{"compound": "Y3Mg50Zr", "space_group": "P3m1", "method": "ML-DFT-r2SCAN", "elastic modulus c12 [GPa]": 26}